Estimates, from a fitted model

For each compound: ML-estimated modulus of elasticity [gigapascals]; ML-estimated melting point [kelvins]; ML-estimated thermal conductivity [W/(m K)]; ML-estimated bulk modulus [GPa]
Hf0.1Zr0.9C0.94 = 402, 3574, 28.5, 223
cubic Fe0.9Ni0.1 [Im-3m] = 185, 1665, 55, 148
SrGd2Sc2V2O12 = 134, 1818, 2.28, 114
SbH9Si3 = 14.0, 309, 3.60, 8.3
Ge0.95Si0.05O2H0.24 = 121, 1213, 4.19, 87
EuCsGe2O6 = 78, 1512, 3.10, 58
Ti0.38Ta0.53V0.09C0.9Ge0.1 = 427, 2735, 14.6, 254
Hf2InN = 219, 2319, 23.0, 178
Er7Al3Cr6C12 = 216, 2045, 6.8, 153
NdAs12Rh4 = 172, 1452, 3.57, 129
Hf2Al0.1Pb0.9O = 124, 1874, 8.3, 144
CLaO2 = 84, 1727, 3.86, 88
Pt1.31Rh2.69 [Fm-3m] = 318, 2105, 116, 270
Fe0.87Ir0.13Ge2 = 189, 1153, 2.22, 145
Si0.86In0.14 = 118, 1120, 14.2, 89
Ti0.14V0.86C = 471, 2787, 25.7, 278
BaTiNi2Sb2 = 88, 1431, 3.39, 66
FeC4N9O5 = 22.8, 501, 3.69, 17.6
Nd3Mg3Cd = 51, 998, 9.8, 41.1
Ce0.8La0.2N0.98 = 168, 2374, 5.2, 128
Ba1.5Sr1.5Zr2Se7 = 66, 1599, 0.68, 52
Mg0.95Cd0.05Sb = 52, 991, 1.90, 41.5
RhC3N3O3 = 32.3, 659, 6.4, 21.8
Ti1.37Ni2Sn1.63 = 162, 1450, 3.29, 133
Sc3AlCaN = 136, 1677, 3.94, 88
Ga3Ir2 = 172, 1506, 11.8, 195
Ta3S5 = 146, 1749, 4.55, 105
Ti2Mo = 114, 1874, 18.5, 147
Ho2SeTe2 = 63, 1784, 1.42, 46.0
AlAg3 = 80, 1128, 134, 103
Ca2In2GeAlN3 = 143, 1495, 3.54, 90
Ca2.26Y1.74In3Ge4 = 80, 1263, 7.9, 58